| Compound | Method | Remark | Mean bond distance [Å] |
|---|---|---|---|
| glassy Nb–Zr–B (58 at.% Nb, 20 at.% Zr and 22 at.% B) | ML-r2SCAN | a learned potential made the glass | 2.891 |